Estimates, from a fitted model

Columns: ML-estimated C44 [GPa]; ML-estimated θ_D [K]; ML-estimated modulus of compression [GPa]
Rb6La3I2Ga3O19: 36.6 349 81
Hf0.5Zr0.5Se2: 11.3 202 35.1
Ni6Y3Sb2: 56 300 110
Cd0.15ClHg0.85: 8.5 122 20.7
Cu54Mn23Al23: 90 344 107
Ta3Ga: 49.4 243 213
Ca3MgO6H6Cl2: 20.7 406 41.4
Bi7Ta8Nd21C12: 39.4 247 90